triclinic CaAsSe3(110) surface in P1
functional: ML-r2SCAN+rVV10
E_vac − E_VBM: 5.75 eV

monoclinic Cd2Si2As3N(101) surface in C2
functional: ML-r2SCAN+rVV10
E_vac − E_VBM: 5.24 eV